1. La/c-BN(001): ML-r2SCAN with HSE06 band edges (remark: this method failed a lab check) electron barrier 3.59 eV
2. Nb3Ir on Ge(001): ML-r2SCAN with HSE06 band edges (remark: this method failed a lab check) electron barrier 0.51 eV
3. YIr2/GaN(000-1): ML-r2SCAN with HSE06 band edges (remark: this method failed a lab check) electron barrier 0.29 eV
4. VRh3/AlGaN2(000-1): ML-r2SCAN with HSE06 band edges (remark: this method failed a lab check) electron barrier 1.90 eV